Machine-learning estimates, not calculations

Calculations on substitutional vanadium complexed with substitutional Ga in Si (silicon) with surrogate HSE yield a complex binding energy (energy cost of separating the pair) for (Ga(Si)–vanadium(Si)) (q = 0) formed from Ga(Si) (q = -1) + vanadium(Si) (q = +1) of 0.86 eV.